Formula, Symmetry, Method, Electron polaron coupling constant α
Mg2Pd3O8, R-3m, ML-r²SCAN, 1.08